Machine-learning estimates, not calculations

At the ML-r2SCAN+rVV10 level, TiSi₂(010) [Cmcm] on monoclinic Ba₃As₁₄(010) (remark: this method failed a lab check: work of separation) shows a work of separation of 1.54 J/m².

At the ML-r2SCAN+rVV10 level, tetragonal ZrO₂(101) on SiC(111)B [F-43m] shows a work of separation of 2.25 J/m².

At the ML-r2SCAN+rVV10 level, orthorhombic FeAl₆(001) on hexagonal Li₃P(10-10) (remark: this method failed a lab check: work of separation) shows a work of separation of 1.22 J/m².

According to ML-r2SCAN+rVV10, hexagonal Zr(0001) on hexagonal ZrNi₃(10-11) has a work of separation of 4.76 J/m².

At the ML-r2SCAN+rVV10 level, cubic CuAu₃(110) on tetragonal AgIn₅Se₈(001) (remark: this method failed a lab check: work of separation) shows a work of separation of 1.04 J/m².

According to ML-r2SCAN+rVV10, I4/mcm Hf2Si(101) on P-3m1 Ta2C(10-10) has a work of separation of 4.84 J/m².

At the ML-r2SCAN+rVV10 level, orthorhombic Cu₂GeTe₃(010) on cubic Rh(111) shows a work of separation of 2.04 J/m².

At the ML-r2SCAN+rVV10 level, hexagonal Tc(10-10) on orthorhombic PtF₄(110) (remark: this method failed a lab check: work of separation) shows a work of separation of 3.73 J/m².

At the ML-r2SCAN+rVV10 level, cubic DyH₂(111) on tetragonal In(101) shows a work of separation of 1.41 J/m².

According to ML-r2SCAN+rVV10, cubic YSe(100) on hexagonal NiSb(10-11) has a work of separation of 1.9 J/m².

According to ML-r2SCAN+rVV10, Pbam Y4C5(110) on I4/mmm NbPd3(001) has a work of separation of 3.04 J/m².

According to ML-r2SCAN+rVV10, I41md NbAs(001) on P63/m Nb3Se4(11-20) has a work of separation of 2.32 J/m².

According to ML-r2SCAN+rVV10, orthorhombic AlTaO₄(010) on tetragonal Na₄OI₂(001) has a work of separation of 0.58 J/m².

According to ML-r2SCAN+rVV10, cubic TiIr₃(110) on rhombohedral Y₂C(0001) has a work of separation of 3.81 J/m².

According to ML-r2SCAN+rVV10, Al(001) on PdCoO2(01−12) (delafossite structure) (remark: this method has passed no lab check, and failed one on pairs that react) has a work of separation of 2.81 J/m².

According to ML-r2SCAN+rVV10, orthorhombic Pd₇Se₄(010) on monoclinic NbSb₂(10-1) has a work of separation of 1.58 J/m².

At the ML-r2SCAN+rVV10 level, tetragonal Ba₃In₂O₆(001) on tetragonal ZnIn₂Te₄(100) shows a work of separation of 0.37 J/m².

According to ML-r2SCAN+rVV10, Fm-3m Cs2SnCl6(110) on P21/m HfSe3(10-1) has a work of separation of 0.26 J/m².

According to ML-r2SCAN+rVV10, a film of Zr(0001) on Al-terminated Ti₂AlC(0001) (remark: this method has passed no lab check, and failed one on pairs that react) has a work of separation of 3.38 J/m².

At the ML-r2SCAN+rVV10 level, tetragonal MnAl(201) on orthorhombic YSi(010) shows a work of separation of 2.25 J/m².

According to ML-r2SCAN+rVV10, hexagonal Mg(0001) on tetragonal HfO₂(101) (remark: this method failed a lab check: work of separation) has a work of separation of 0.84 J/m².

At the ML-r2SCAN+rVV10 level, P-31m Ta2N(0001) on P42/mnm FeGa3(111) (remark: this method failed a lab check: work of separation) shows a work of separation of 4.02 J/m².

According to ML-r2SCAN+rVV10, monoclinic HfSe₃(001) on rhombohedral RbLuSe₂(0001) has a work of separation of 0.33 J/m².

According to ML-r2SCAN+rVV10, orthorhombic CuSe₂(101) on hexagonal Nb₅N₆(0001) has a work of separation of 2.46 J/m².

According to ML-r2SCAN+rVV10, Fddd TiSi2(010) on Pnnm CaBr2(100) (remark: this method failed a lab check: work of separation) has a work of separation of 0.6 J/m².

According to ML-r2SCAN+rVV10, cubic RbGeI₃(100) on orthorhombic CuSbS₂(001) has a work of separation of 0.32 J/m².

According to ML-r2SCAN+rVV10, orthorhombic Cr₃C₂(001) on orthorhombic Ta₃N₅(001) (remark: this method failed a lab check: work of separation) has a work of separation of 3.36 J/m².

At the ML-r2SCAN+rVV10 level, orthorhombic Y₃Ge₅(001) on cubic YbIn(100) shows a work of separation of 1.99 J/m².

According to ML-r2SCAN+rVV10, cubic CoGa(110) on cubic Pt(100) has a work of separation of 4.28 J/m².

At the ML-r2SCAN+rVV10 level, hexagonal Ta₄AlC₃(0001) on tetragonal RuO₂(110) shows a work of separation of 4.61 J/m².

At the ML-r2SCAN+rVV10 level, monoclinic In₂Ge₂O₇(010) on trigonal SnS₂(0001) shows a work of separation of 0.34 J/m².

According to ML-r2SCAN+rVV10, a film of Ce(111) on LiCl(110) (remark: this method failed a lab check: a work of adhesion's change between two substrates) has a work of separation of 0.71 J/m².